Crystal  Symmetry  System  Theory  Remark  Result
amorphous Ti54N33C9H4 at 2.353 g/cm³  -  -  ML-DFT-r2SCAN  a learned potential made the glass  total dielectric constant (electronic + ionic) 16.7
a-SiO2/a-HfO2 (oxide layer: 50% Be + 50% Ta)  -  -  ML-DFT-r2SCAN  a learned potential made the glass; this method failed a lab check; the HfO2 is largely crystalline  ΔVT 0.017 V
Ti5Se4(100)/TiO2(110) [P4_2/mnm] contact  -  -  ML-r2SCAN+rVV10 with HSE06 band edges  this method failed a lab check  Ec − EF at the interface 0.43 eV
a-Si0.6Y0.4O1.1N0.47 in contact with GaN  -  -  ML-r2SCAN with hybrid band edges  a learned potential made the glass; this method failed a lab check  conduction-edge offset (insulator relative to the semiconductor) 2.39 eV
CaNi2Cu4  I4/mmm  (103) surface  ML-DFT-PBEsol  -  electron work function 3.78 eV
CuRuTi4  P4/mmm  (110) face  ML-DFT-r2SCAN  -  surface energy σ 2.20 J/m²
Pd4Tl  P-1  -  ML-r2SCAN+rVV10  -  predicted band gap 0.00 eV
Pm-3m YB6(111) on F-43m InAs(110)  -  -  ML-r2SCAN+rVV10 with HSE06 band edges  this method failed a lab check  Ec − EF at the interface -0.44 eV